## SrN2F8 (space group No. 82)
ML-DFT-r2SCAN results
modulus of rigidity: 5.7 GPa

## CaGeTe2 (space group No. 166)
ML-r2SCAN+rVV10, quasi-harmonic to first order results
average linear CTE at 300 K (r2SCAN): 22.5 ×10⁻⁶ K⁻¹

## NaSbTe2 (space group No. 194)
ML-r2SCAN+rVV10 results
predicted Eg: 0.97 eV

## YTh2GeSi4 (space group No. 38), (100) surface
ML-DFT-r2SCAN results
surface energy: 1.05 J/m2

## S in Ru at 600 K
ML-DFT-r2SCAN results
grain-boundary segregation free energy ΔG_seg: -1.67 eV

## Au8Al2Bi (space group C2/m)
ML-DFT-r2SCAN results
plasma frequency: 5.26 eV

## junction between Si1−xGex (x = 0.90625) and Si1−xGex (x = 0.15625), (001) orientation, at the in-plane lattice constant of Ge
ML-HSE06 + SOC results
remark: this method failed a lab check
conduction band offset Ec(Si0.84375Ge0.15625) − Ec(Si0.09375Ge0.90625): -0.67 eV

## BaIrGa3 (space group No. 63), (110) surface
ML-BEEF-vdW, on RPBE's structures results
adsorption energy ΔE_H calculated with the BEEF-vdW functional: -0.21 eV

## Nd2Hf4O11 (space group No. 15)
ML-DFT-r2SCAN results
modulus of rigidity: 74 GPa

## LaMn2Ir3 (space group No. 191), (10-11) surface
ML-DFT-r2SCAN results
surface energy: 1.93 J/m2

## TaC/c-BN(110) stack
ML-DFT-r2SCAN results
interfacial energy γ: 3.79 J/m2

## ScLaO3 (space group No. 167), O_i, defect formation energy minimized over growth conditions
ML-r2SCAN with HSE06 band edges results
remark: further charges may be stable
defect formation energy E^f for a mid-gap Fermi level: 0.96 eV

## RbAlGe3TeO10 (space group No. 221)
ML-DFT-r2SCAN results
effective mass (holes): 2.06 m₀

## film of Ir(001) on Al-terminated 312 MAX-type Ti3AlC2(0001)
ML-r2SCAN+rVV10 results
remark: this method failed a lab check
interface separation energy: 5.40 J/m2

## Ge(100) (Fd-3m) with a PdCu3(100) (Pm-3m) overlayer
ML-r2SCAN+rVV10 results
remark: this method failed a lab check
work of separation per unit area: 2.69 J/m2

## amorphous La0.4Zr0.36Y0.24O1.68
ML-r2SCAN+rVV10 results
remark: a learned potential made the glass
Young's modulus: 104 GPa

## Na2VO3(OH) (space group No. 4)
ML-r2SCAN+rVV10 results
B0: 42.1 GPa

## film of Ga(010) on Al2O3(01−12) (corundum type)
ML-r2SCAN+rVV10 results
remark: this method failed a lab check
interface separation energy: 0.86 J/m2

## Sr2ZnMoO6 (space group No. 225), (111) surface
ML-DFT-r2SCAN results
H2O adsorption energy (r2SCAN): -0.87 eV

## AgAlSe2(103) (I-42d) with a K(100) (Im-3m) overlayer
ML-r2SCAN+rVV10 results
remark: this method failed a lab check
work of separation per unit area: 1.09 J/m2

## MgSc16Sr7Se32 (space group P-43m)
ML-HSEsol results
E_form: -1.97 eV/atom

## amorphous Ge0.25Si0.31Se0.44
ML-r2SCAN+rVV10 results
remark: a learned potential made the glass
formation energy: -0.14 eV/atom

## Sc12Ta3Ti4N19 (space group R-3c), (01-12) surface
ML-DFT-PBEsol results
electron work function: 2.59 eV

## film of Au(001) on calcite-type MgCO3(10−14)
ML-r2SCAN+rVV10 with HSE06 band edges results
n-type barrier height: 3.32 eV

## Mg8Ga2CoIr (space group No. 216)
ML-DFT-r2SCAN results
B0: 64 GPa

## GdRhZn2 (space group Cmcm), (130) surface
ML-DFT-r2SCAN results
electron work function: 3.66 eV

## Ca2Rh3 (space group No. 166), (01-12) surface
ML-DFT-r2SCAN results
electron work function: 3.06 eV

## AlWO4 (space group No. 12), H_i
ML-r2SCAN with HSE06 band edges results
remark: further charges may be stable
(0/+) charge transition level above the VBM: 1.73 eV

## amorphous Si0.04As0.19Te0.77
ML-DFT-HSE06 results
remark: a learned potential made the glass
predicted band gap excluding tail states: 1.26 eV

## junction between GaAs1−xPx (x = 0.125) and InxGa1−xP (x = 0.375), (110) orientation, at the in-plane lattice constant of GaAs0.9375P0.0625
ML-HSE06 + SOC results
remark: this method failed a lab check
conduction band offset Ec(In0.375Ga0.625P) − Ec(GaAs0.875P0.125): 0.14 eV

## magnesium metasilicate orthopyroxene, N_O
ML-r2SCAN with HSE06 band edges results
remark: further charges may be stable
(-/0) charge transition level above the VBM: 2.84 eV

## BaGeSiS4 (space group No. 11), Mn_Ge
ML-DFT-HSE06 results
remark: further charges may be stable
(-/0) charge transition level above the VBM: 2.88 eV